Formula  Theory  Remark  Interfacial work of separation [J m-2]
La(001) on HfC(001) (rock salt structure)  ML-r²SCAN+rVV10  this method failed a lab check  2.1
interface between Na(110) and MoSi₂(101)  ML-r²SCAN+rVV10  this method failed a lab check  1.5
interface between RuAl(110) and Si-ended RuSi(111)  ML-r²SCAN+rVV10  this method failed a lab check  3.7
interface between Cu(111) and NaTaO₃(010)  ML-r²SCAN+rVV10  this method failed a lab check  0.6
CuZn(110) on NaTaO3(001) (orthorhombic perovskite structure)  ML-r²SCAN+rVV10  this method failed a lab check  0.7
interface between V(110) and SrHfO₃(001)  ML-r²SCAN+rVV10  this method failed a lab check  2.4
interface between NiAl(110) and PdSi(111)  ML-r²SCAN+rVV10  this method failed a lab check  2.7
Pt3Sn(111) on KTaO3(110) (cubic perovskite structure)  ML-r²SCAN+rVV10  this method failed a lab check  0.7
interface between Ba(110) and Co-ended CoSi(111)  ML-r²SCAN+rVV10  this method failed a lab check  2.3
interface between NiAl(110) and rock salt-structured TaN(110)  ML-r²SCAN+rVV10  this method failed a lab check  3.3
interface between Bi(0001) and MoO₃(100)  ML-r²SCAN+rVV10  this method failed a lab check  0.4
CuPd(110) on Mo2N(101) (anti-anatase structure)  ML-r²SCAN+rVV10  this method failed a lab check  3.2